Surrogate-model predictions

We ran ML-predicted r2SCAN+rVV10 on the cubic BaNbO3 (100)/orthorhombic YGe (010) interface and found that its interfacial work of separation is 2.8 J m-2. When the cubic Co (110)/W (100) (Pm-3n) interface is calculated with ML-predicted r2SCAN+rVV10, the interfacial work of separation is 5.29 J m-2. When the cubic TaIr3 (100)/hexagonal Ti2GaN (0001) interface is calculated with ML-predicted r2SCAN+rVV10, the interfacial work of separation is 6.27 J m-2. We ran ML-predicted r2SCAN+rVV10 on the orthorhombic GeS (100)/trigonal Ag2BaS2 (0001) interface and found that its interfacial work of separation is 0.65 J m-2. When the cubic LiZnN (110)/cubic Th3Sb4 (110) interface is calculated with ML-predicted r2SCAN+rVV10, the interfacial work of separation is 1.6 J m-2. We ran ML-predicted r2SCAN+rVV10 on P6/mmm YGa2(10-11) on Cmcm TaB(001) and found that its interfacial work of separation is 2.98 J m-2. When the hexagonal Ta2GaC (0001)/orthorhombic PtSi (100) interface is calculated with ML-predicted r2SCAN+rVV10, the interfacial work of separation is 4.36 J m-2. When the trigonal Ta2N (11-2-1)/tetragonal CoSn2 (110) interface is calculated with ML-predicted r2SCAN+rVV10, the interfacial work of separation is 2.52 J m-2. When the cubic Pd (100)/trigonal AgScSe2 (10-14) interface is calculated with ML-predicted r2SCAN+rVV10 (remark: this method failed a lab check: work of separation), the interfacial work of separation is 2.04 J m-2. We ran ML-predicted r2SCAN+rVV10 on the hexagonal YSi2 (10-11)/hexagonal PtSn (10-10) interface and found that its interfacial work of separation is 1.57 J m-2. When the tetragonal Ni3P (110)/cubic Au (111) interface is calculated with ML-predicted r2SCAN+rVV10, the interfacial work of separation is 2.17 J m-2. We ran ML-predicted r2SCAN+rVV10 on the tetragonal Ti5Si4 (001)/cubic SrS (100) interface (remark: this method failed a lab check: work of separation) and found that its interfacial work of separation is 1.05 J m-2. We ran ML-predicted r2SCAN+rVV10 on the cubic Cu (110)/orthorhombic Y3TaO7 (010) interface (remark: this method failed a lab check: work of separation) and found that its interfacial work of separation is 1.14 J m-2. We ran ML-predicted r2SCAN+rVV10 on the rhombohedral Ba2BiSbO6 (0001)/orthorhombic BaPbO3 (110) interface and found that its interfacial work of separation is 1.32 J m-2. When the cubic Pd (100)/cubic LaB6 (111) interface is calculated with ML-predicted r2SCAN+rVV10, the interfacial work of separation is 2.99 J m-2. When the GaSe (0001) (P-6m2)/trigonal Er2O2Se (01-11) interface is calculated with ML-predicted r2SCAN+rVV10, the interfacial work of separation is 0.3 J m-2. When the hexagonal Nb2GaC (0001)/tetragonal CaHI (001) interface is calculated with ML-predicted r2SCAN+rVV10 (remark: this method failed a lab check: work of separation), the interfacial work of separation is 0.41 J m-2. When the hexagonal Cd (10-11)/TaN (10-11) (P-62m) interface is calculated with ML-predicted r2SCAN+rVV10, the interfacial work of separation is 1.71 J m-2.